Surrogate-model predictions for possibly hypothetical materials:

monoclinic Sr3Zr2SnN6 in C2/m, monoclinic by ML-r²SCAN -> m_h* 0.7 m0
tetragonal Sm2BeGa2O7 in P-421m, tetragonal by ML-HSE (remark: 4f levels left out) -> estimated electronic band gap 5.4 eV